Within ML-r2SCAN, the (110) surface of LaTi3N5 (space group C2/m) is found to have an ionization potential of 4.29 eV.
amorphous Hf93Ge5Te2 oxide was studied in ML-r2SCAN (remark: a learned potential made the glass), where its static dielectric constant ε0 equals 18.6.
The (111) face of orthorhombic rubidium tetrachlorocadmate (Rb2CdCl4) (space group #55) was studied in ML-r2SCAN, where its surface formation energy equals 0.20 J m-2.
palladium(001) bonded to β-silicon nitride-type silicon nitride (10−10) was studied in ML-r2SCAN+rVV10 with HSE06 band edges, where its Ec − EF at the interface equals 4.00 eV.
PdInTeO6 (space group P42nm) was studied in ML-r2SCAN (remark: without LO-TO splitting), where its maximum zone-center phonon frequency (no LO-TO splitting) equals 711 cm^-1.
Within ML-r2SCAN, HgBe3S4 (space group Pmn21) is found to have a predicted energy gap of 2.79 eV.
Within ML-r2SCAN, Ni59Zr36Cu5 metallic glass (remark: a learned potential made the glass) is found to have a per-atom formation energy of -0.31 eV atom⁻¹.
rhombohedral CaFe2Sb2O7 (space group #155) was studied in ML-TASK, where its predicted energy gap equals 2.89 eV.
Within ML-r2SCAN, V_Zr (q = 0) in tetragonal GdZrCu4Si4 (space group #123) (under zirconium-rich conditions) is found to have a defect formation enthalpy ΔHf of 4.01 eV.
Within ML-r2SCAN+rVV10, a-Hf0.4Lu0.38P0.22O1.349N0.381 (remark: a learned potential made the glass) is found to have a per-atom formation energy of -3.06 eV atom⁻¹.
The (110) face of orthorhombic dihydrogen monoxide (H2O) (space group #63) (from the bulk band edges) was studied in ML-HSE06, where its ionization potential equals 8.10 eV.
Within ML-r2SCAN, amorphous Ta68Si26Al6 oxide (remark: a learned potential made the glass) is found to have a static dielectric constant ε0 of 12.0.
Within ML-HSE06 + spin-orbit coupling, the Al0.75Ga0.25As0.375Sb0.625/In0.5Ga0.5As0.3125Sb0.6875 interface on InAs(001) (remark: this method failed a lab check) is found to have a band offset VBM(first layer) − VBM(second layer) of -0.38 eV.
monoclinic C4H12GaNO (space group #14) was studied in ML-GW (G0W0 from r2SCAN), where its predicted energy gap equals 8.07 eV.
Within ML-r2SCAN+rVV10 with HSE06 band edges, monolayer GaTe on ZrN(100) (remark: this method failed a lab check) is found to have an Ec − EF at the interface of 0.30 eV.
Sn_As in tetragonal cadmium diarsenide (CdAs2) (space group #98) (under the most favorable growth conditions for the defect) was studied in ML-r2SCAN+rVV10 with HSE06 band edges (remark: further charges may be stable), where its defect formation energy at mid-gap equals 1.32 eV.
Within ML-r2SCAN, orthorhombic gadolinium scandium oxide is found to have an ε∞ of 4.48.
trigonal K3ErSc2V2SO9 (space group #164) was studied in ML-r2SCAN, where its direction-averaged coefficient of linear thermal expansion (CLTE) at 300 K equals 9.6 ×10⁻⁶ K⁻¹.
amorphous Nb44N36Si9H11 at 2.748 g/cm³ was studied in ML-r2SCAN (remark: a learned potential made the glass), where its static dielectric constant ε0 equals 15.8.
a-(ZnO)0.824(In2O3)0.135(Al2O3)0.041 was studied in ML-r2SCAN with HSE06's shift (remark: a learned potential made the glass; this method failed a lab check), where its predicted optical band gap (Tauc) equals 2.15 eV.
Within ML-r2SCAN+rVV10 with HSE06 band edges, a trigonal titanium ditelluride (0001) contact to monoclinic tantalum pentoxide (110) (remark: this method failed a lab check) is found to have an Ec − EF at the interface of 2.90 eV.
Within ML-r2SCAN+rVV10, tetragonal Nb5Ge3(110) deposited on cubic carbon(100) (remark: this method failed a lab check) is found to have an ideal work of separation of 4.72 J m-2.
Within ML-r2SCAN with hybrid band edges, the interface between a-P0.7Al0.3O2.2 and 4H-SiC (remark: a learned potential made the glass; this method failed a lab check) is found to have an electron tunneling barrier of 3.79 eV.
Within ML-r2SCAN+rVV10, monoclinic Sm3RuGa3 (space group #12) is found to have a shear modulus μ of 34.4 GPa.